## orthorhombic Y2RuSn6 [Amm2, No. 38]
ML-DFT-r2SCAN results
interband ε2 (1 eV): 33